| formula | symmetry | method | mh* [m_e] |
|---|---|---|---|
| C5H6N4O | P21 | ML-r2SCAN | 7 |